Formula & Symmetry & Theory & Remark & Result \\
\hline
Ra$_{2}$VO$_{4}$ (radium vanadium oxide) & I4/mmm, no. 139 & ML-r²SCAN+U & - & estimated band gap 1.00 eV \\
amorphous SiO$_{2}$/HfO$_{2}$ with a mixed-oxide dipole layer (75% Po, 25% Nb) & - & ML-r2SCAN meta-GGA & a learned potential made the glass; this method failed a lab check; the HfO2 is largely crystalline & threshold shift -0.855 V \\
AgCuS(010) (Cmcm)/ZnGa$_{2}$Te$_{4}$(001) (I$\bar{4}$) interface, coincidence cell 3 & - & ML-r²SCAN+rVV10 with HSE06 band edges & - & valence offset (film less substrate) -0.04 eV \\
RbZn$_{3}$GaTe$_{5}$ (rubidium zinc gallium telluride) & P1, no. 1 & ML-DD-RSH-CAM with spin-orbit coupling & - & estimated band gap 2.23 eV \\